Surrogate-model predictions

Task: estimate the ML-estimated r2SCAN+rVV10 result for Pnma PtSi(011) on Pm-3m AuZn(110).
Answer: interfacial work of separation 2.15 J m⁻²

Task: estimate the ML-estimated r2SCAN+rVV10 result for the silver(111)/Pm(0001) interface.
Answer: interfacial work of separation 2.34 J m⁻²

Q: What does ML-estimated r2SCAN+rVV10 give for P63/mmc PtSb(10-10) on R-3m RbHoSe2(10-11) (remark: this method failed a lab check: work of separation)?
A: The interfacial work of separation is 0.47 J m⁻².

Task: estimate the ML-estimated r2SCAN+rVV10 result for the PtCoO2(01-12)/magnesium silicon arsenide (101) interface (remark: this method failed a lab check: work of separation).
Answer: interfacial work of separation 1.73 J m⁻²

Task: estimate the ML-estimated r2SCAN+rVV10 result for the indium fluoride (01-12)/ferroelectric orthorhombic hafnium oxide (210) interface.
Answer: interfacial work of separation 1.52 J m⁻²

Q: What does ML-estimated r2SCAN+rVV10 give for F-43m AlP(100) on Fd-3m Ge(110)?
A: The interfacial work of separation is 1.84 J m⁻².

Q: What does ML-estimated r2SCAN+rVV10 give for the beryllium telluride (110)/cadmium tin phosphide (100) interface?
A: The interfacial work of separation is 0.52 J m⁻².

Task: estimate the ML-estimated r2SCAN+rVV10 result for the V3B4(112)/iron(110) interface.
Answer: interfacial work of separation 4.73 J m⁻²

Q: What does ML-estimated r2SCAN+rVV10 give for the niobium monoboride (010)/BaAg5(11-21) interface?
A: The interfacial work of separation is 2.52 J m⁻².

Q: What does ML-estimated r2SCAN+rVV10 give for the ruthenium aluminide (110)/Cu3Al(100) interface?
A: The interfacial work of separation is 3.8 J m⁻².

Q: What does ML-estimated r2SCAN+rVV10 give for iron(110) on top of titanium disilicide (001) (C49 type) (remark: this method has passed no lab check, and failed one on pairs that react)?
A: The interfacial work of separation is 3.96 J m⁻².

Q: What does ML-estimated r2SCAN+rVV10 give for the ThGe(100)/gallium antimonide (100) interface (remark: this method failed a lab check: work of separation)?
A: The interfacial work of separation is 1.49 J m⁻².

Task: estimate the ML-estimated r2SCAN+rVV10 result for the SrSn(001)/scandium trialuminide (110) interface.
Answer: interfacial work of separation 1.38 J m⁻²

Q: What does ML-estimated r2SCAN+rVV10 give for the hafnium dodecaboride (110)/calcium pyroniobate (110) interface (remark: this method failed a lab check: work of separation)?
A: The interfacial work of separation is 1.7 J m⁻².

Task: estimate the ML-estimated r2SCAN+rVV10 result for the trinickel phosphide (110)/magnesium iodide (0001) interface (remark: this method failed a lab check: work of separation).
Answer: interfacial work of separation 0.34 J m⁻²

Q: What does ML-estimated r2SCAN+rVV10 give for Mg(0001) on HfO2(001) (baddeleyite structure) (remark: this method failed a lab check: a work of adhesion's change between two substrates)?
A: The interfacial work of separation is 1.12 J m⁻².

Q: What does ML-estimated r2SCAN+rVV10 give for P-42m AgIn5Se8(001) on Fd-3m Ge(110)?
A: The interfacial work of separation is 0.56 J m⁻².

Task: estimate the ML-estimated r2SCAN+rVV10 result for the YbHg(100)/Nb3Se4(10-10) interface.
Answer: interfacial work of separation 1.73 J m⁻²

Task: estimate the ML-estimated r2SCAN+rVV10 result for the AuSn(0001)/V2GaC(0001) interface.
Answer: interfacial work of separation 3.33 J m⁻²

Q: What does ML-estimated r2SCAN+rVV10 give for Ama2 Sr2SnS4(100) on R-3m RbHoO2(10-14)?
A: The interfacial work of separation is 0.66 J m⁻².

Task: estimate the ML-estimated r2SCAN+rVV10 result for the Ti3AlN(110)/strontium fluoride (110) interface (remark: this method failed a lab check: work of separation).
Answer: interfacial work of separation 1.65 J m⁻²

Task: estimate the ML-estimated r2SCAN+rVV10 result for the protactinium(110)/Y5Ge3(0001) interface.
Answer: interfacial work of separation 2.5 J m⁻²

Task: estimate the ML-estimated r2SCAN+rVV10 result for Au(111) on NaCl(110) (rock salt structure) (remark: this method failed a lab check: a work of adhesion's change between two substrates).
Answer: interfacial work of separation 0.46 J m⁻²

Task: estimate the ML-estimated r2SCAN+rVV10 result for the PrMg(111)/vanadium nitride (100) interface.
Answer: interfacial work of separation 1.98 J m⁻²